# Learned estimates of DFT results for real and hypothetical materials (not first-principles results)

When Ba vacancy diffusion in BaSrAcPuO$_6$ in P2 (path: the easiest) is calculated with ML-r2SCAN on a learned potential's paths, the activation energy for migration is 1.9 eV. We ran ML-r²SCAN on Tl2CoF4 in I4/mmm and found that its effective mass (holes) is 20 m₀. When MnCrHg4S8 in Fd-3m is calculated with ML-r²SCAN, the shear modulus G is 20 GPa. We ran ML-HSE on the point defect Si$_\text{N}$ in NLu$_3$O$_6$ in P-1 (remark: further charges may be stable) and found that its trap level E$_t$ − E$_v$ (0/+) is 1.9 eV. We ran ML-r2SCAN+U on Mn$_3$Al$_4$Sc$_2$O$_{12}$ in Pmna and found that its average electron effective mass is 0.8 m₀. We ran ML-HSE on Li$_3$MgNiCrMo$_2$O$_8$ in C222 and found that its optical permittivity ε$_{opt}$ is 5.2. We ran ML-r2SCAN+rVV10 with HSE06 band edges on the point defect V$_\text{S}$ in Cs$_2$CaThS$_4$ in P2/m (remark: further charges may be stable) and found that its trap level E$_t$ − E$_v$ (0/+) is 2.9 eV. We ran ML-rev-vdW-DF2 on InRhS$_2$ in I-4m2 and found that its predicted E$_g$ is 0.0 eV. When NiPd$_4$Pt in C2/m is calculated with ML-r²SCAN, the shear modulus G is 64 GPa. We ran ML-r2SCAN+rVV10 with HSE06 band edges on an α-Li$_2$O(111)/tetragonal PrOI(001) junction (remark: 4f levels left out) and found that its valence band offset ΔE$_v$ (positive if lower in PrOI) is 1.8 eV. We ran ML-r2SCAN+rVV10 on Ru$_3$MoSe$_8$ in P-6m2 and found that its mean linear CTE at 300 K is 8 ppm/°C. We ran ML-r2SCANh on BaAl$_2$O$_4$ in P-31m and found that its optical permittivity ε$_{opt}$ is 2.8. We ran ML-r2SCAN+rVV10 on Pm-3m ScPt3(100) on Cmc21 Al4CO4(010) (remark: this method failed a lab check) and found that its interface separation energy is 1.7 J m⁻². When the Pd(100)/ML MoTe$_2$ contact is calculated with ML-r2SCAN+rVV10 with HSE06 band edges (remark: this method failed a lab check), the n-type SBH is 0.9 eV. When the (100) surface of CeThO4 in I41/amd (from the bulk band edges) is calculated with ML-HSE, the VBM depth below vacuum is 7.1 eV. When a NbB contact on BeTe(110) is calculated with ML-r2SCAN with HSE06 band edges (remark: this method failed a lab check), the n-type SBH is 1.6 eV. When Fm-3m BaO(100) on Pnma SrZnO2(001), fit 2 is calculated with ML-r2SCAN+rVV10 (remark: this method failed a lab check), the interface separation energy is 0.9 J m⁻². When amorphous Sc$_{0.41}$Si$_{0.3}$Al$_{0.16}$Ta$_{0.13}$O$_{1.78}$ is calculated with ML-HSE (remark: a learned potential made the glass), the predicted E$_{gap}$ (incl. tail states) is 5.3 eV. We ran ML-r2SCAN+rVV10 on Y$_6$NiBr$_{10}$ in P-1 and found that its bulk modulus B is 24 GPa. We ran ML-r²SCAN on Er$_3$Al$_4$CuPt$_2$W$_7$ in C2 and found that its bulk modulus B is 175 GPa. When a-Sn$_{0.8}$B$_{0.2}$O$_{1.38}$P$_{0.35}$/GaN is calculated with ML-r2SCAN with hybrid band edges (remark: a learned potential made the glass; this method failed a lab check), the electron tunneling barrier is 1.2 eV. We ran ML-r2SCAN with HSE06 band edges on a Pt$_2$Sn$_3$ contact on Si(001), with Ga segregation (remark: this method failed a lab check) and found that its n-type SBH is 0.7 eV. We ran ML-r2SCAN+rVV10 with HSE06 band edges on the tetragonal W$_2$B(101)/chalcopyrite-type ZnSnSb$_2$(110) contact (remark: this method failed a lab check) and found that its n-type SBH is 0.2 eV. We ran ML-r²SCAN on CuLi5Te4 in C2/m and found that its bulk modulus B is 25 GPa. We ran ML-r²SCAN on a-SiO$_2$/(Cs,Mo)O$_x$/a-HfO$_2$ (Cs:Mo = 50:50 in the interlayer) (remark: a learned potential made the glass; this method failed a lab check; the HfO2 is largely crystalline) and found that its V$_t$ shift is -1.29 V. When Tl$_2$BiCuCl$_6$ in Fm-3m is calculated with ML-r2SCAN+rVV10, the predicted E$_g$ is 1.0 eV. When amorphous Ge15Sb26Se59 is calculated with ML-r2SCAN+rVV10 (remark: a learned potential made the glass), the E$_{form}$ is -0.2 eV per atom. We ran ML-HSE on Rb$_2$SbF$_5$ in Cmcm and found that its optical permittivity ε$_{opt}$ is 2.2. When the point defect Ge$_\text{Zr}$ in Zr$_2$GeN$_4$ in P2$_1$2$_1$2$_1$ is calculated with ML-HSE (remark: further charges may be stable), the trap level E$_t$ − E$_v$ (0/+) is 0.3 eV. When a (201)-oriented AgInSe$_2$ surface in C2 (from the bulk band edges) is calculated with ML-r²SCAN, the VBM depth below vacuum is 5.6 eV. We ran ML-r2SCAN with HSE06 band edges on a vanadium-for-Ti substitution in beta-Ba$_2$TiO$_4$ (remark: further charges may be stable) and found that its trap level E$_t$ − E$_v$ (-/0) is 4.7 eV. We ran ML-r²SCAN on Rb$_2$KF$_3$ in Immm and found that its average electron effective mass is 0.5 m₀.